Surrogate-model predictions

crystal & method & remark & work of separation W_sep [J m⁻²] \\
\hline
Pt (100) grown on ThRh3 (100) & ML-predicted r2SCAN+rVV10 & - & 4.63 \\
Nb2C (011) grown on TbVO4 (110) & ML-predicted r2SCAN+rVV10 & this method failed a lab check: work of separation & 2.01 \\
BaAgSb (10-12) grown on SnO2 (100) & ML-predicted r2SCAN+rVV10 & - & 1.19 \\
CdGeAs2 (100) grown on SrN6 (001) & ML-predicted r2SCAN+rVV10 & - & 0.65 \\
Rh (100) grown on CuInS2 (110) & ML-predicted r2SCAN+rVV10 & this method failed a lab check: work of separation & 2.39 \\
Ti2Se (010) grown on YCu5 (10-10) & ML-predicted r2SCAN+rVV10 & - & 2.39 \\
Pm-3m HfRu(110) on Fm-3m PbTe(100) & ML-predicted r2SCAN+rVV10 & this method failed a lab check: work of separation & 1.84 \\
ZrB12 (100) grown on LiCl (100) & ML-predicted r2SCAN+rVV10 & this method failed a lab check: work of separation & 0.48 \\
Al(111) on KCl(110) (rock salt structure) & ML-predicted r2SCAN+rVV10 & this method failed a lab check: a work of adhesion's change between two substrates & 0.37 \\
hexagonal Co (0001) grown on Pt3Ge2 (001) & ML-predicted r2SCAN+rVV10 & - & 2.66 \\
hexagonal NbN (10-10) grown on Ag2GeO3 (010) & ML-predicted r2SCAN+rVV10 & this method failed a lab check: work of separation & 1.34 \\
CuAu3 (100) grown on Cr3C2 (001) & ML-predicted r2SCAN+rVV10 & - & 3.71 \\
P63/mmc Sr(0001) on Fddd RuGa2(010) & ML-predicted r2SCAN+rVV10 & this method failed a lab check: work of separation & 2.23 \\
Ni (111)–calcium hexaboride-type YB6 (111) interface & ML-predicted r2SCAN+rVV10 & this method has passed no lab check, and failed one on pairs that react & 3.14 \\
Ru (10-10) grown on CoSn2 (110) & ML-predicted r2SCAN+rVV10 & - & 3.89 \\
PdCu3 (111) grown on ZnTe (111)A & ML-predicted r2SCAN+rVV10 & this method failed a lab check: work of separation & 1.2 \\
Fd-3m NdMg2(111) on R-3c PrAlO3(0001) & ML-predicted r2SCAN+rVV10 & this method failed a lab check: work of separation & 1.6 \\
P42/n Nb3Si(110) on Im-3m Li(100) & ML-predicted r2SCAN+rVV10 & - & 1.89 \\
F-43m InSb(111)B on Fm-3m Rb2O(111) & ML-predicted r2SCAN+rVV10 & - & 0.96 \\
Ir(001) on MgTiO3(0001) (ilmenite structure) & ML-predicted r2SCAN+rVV10 & this method failed a lab check: a work of adhesion's change between two substrates & 1.03 \\
NaH (100) grown on MgS (100) & ML-predicted r2SCAN+rVV10 & - & 0.35 \\
Pm-3m YbIn(111) on P6/mmm HfB2(10-11) & ML-predicted r2SCAN+rVV10 & - & 2.73 \\
F-43m BP(100) on Fm-3m Ar(111) & ML-predicted r2SCAN+rVV10 & - & 0.11 \\
AgMg(110) on ZrN(001) (rock salt structure) & ML-predicted r2SCAN+rVV10 & this method has passed no lab check, and failed one on pairs that react & 1.55 \\
F-43m SiC(110) on Fd-3m C(111) & ML-predicted r2SCAN+rVV10 & - & 5.92 \\
Pd2Si (11-21) grown on SrCu2O2 (100) & ML-predicted r2SCAN+rVV10 & this method failed a lab check: work of separation & 1.62 \\
NbAs2 (001) grown on ZrH2 (101) & ML-predicted r2SCAN+rVV10 & - & 2.32 \\
Al (111)–lithium niobate-type LiTaO3 (10−10) interface & ML-predicted r2SCAN+rVV10 & this method failed a lab check: a work of adhesion's change between two substrates & 1.13 \\
Ti3AlN (110) grown on Ti2N (110) & ML-predicted r2SCAN+rVV10 & - & 4.5 \\
HfGe2 (010) grown on ZnGa2Te4 (100) & ML-predicted r2SCAN+rVV10 & this method failed a lab check: work of separation & 0.89 \\
Be (0001)–CoO-ended delafossite-type PtCoO2 (01−11) interface & ML-predicted r2SCAN+rVV10 & this method has passed no lab check, and failed one on pairs that react & 2.53 \\
Sb (0001)–ZrO2 (100) (polar orthorhombic hafnia type) interface & ML-predicted r2SCAN+rVV10 & this method failed a lab check: a work of adhesion's change between two substrates & 0.36 \\